Surrogate-model predictions for real and hypothetical materials (not simulated directly):

Calculations on Pt₄Ni₂Hf₁₅La₃ (P4̄m2, #115) with ML-r²SCAN yield a N(E_F) of 0.86 per eV per atom.

Calculations on VWCo (C2/m) with ML-r²SCAN yield a N(E_F) of 0.690 per eV per atom.

With ML-r²SCAN, we obtain for Al₁₀Ir₂Y (Cmcm, #63) a N(E_F) of 0.251 per eV per atom.

With ML-r²SCAN, we obtain for InAg₂Y (P2₁/m, #11) a N(E_F) of 0.448 per eV per atom.

With ML-r²SCAN, we obtain for Np2Pt2Ga (P4/mbm) a N(E_F) of 0.75 per eV per atom.

Calculations on NbSi₆Ni₉Pd₂ (Fm3̄m, #225) with ML-r²SCAN yield a N(E_F) of 0.512 per eV per atom.

Calculations on La₄C₂O (Imma, #74) with ML-r²SCAN yield a N(E_F) of 0.465 per eV per atom.

Calculations on MgAu₇Ca₂ (Cmc2₁, #36) with ML-r²SCAN yield a N(E_F) of 0.310 per eV per atom.

Calculations on Zn₂BiPdMg₂Sc₂ (P4̄m2, #115) with ML-r²SCAN yield a N(E_F) of 0.384 per eV per atom.

With ML-r²SCAN, we obtain for Os₄AlTi (I4₁/amd, #141) a N(E_F) of 0.80 per eV per atom.

Calculations on Co₆Zr₈Hf (I4/mmm, #139) with ML-r²SCAN yield a N(E_F) of 0.72 per eV per atom.

With ML-r²SCAN, we obtain for Cd₅Ti₃Ca₂ (P4̄m2, #115) a N(E_F) of 0.479 per eV per atom.